# Output of a DFT surrogate

At the ML-DFT-r2SCAN level, Au5Fe2Pt4 (#12) shows a magnetic moment per atom of 0.687 μB per atom. At the ML-DFT-r2SCAN level, AlMn8Sc3 (#156) shows a magnetic moment per atom of 0.001 μB per atom. At the ML-DFT-r2SCAN level, Sc4Ta11 (#10) shows a magnetic moment per atom of 0.001 μB per atom. According to ML-r²SCAN+U, CuO4VZn (#148) has a magnetic moment per atom of 0.000 μB per atom.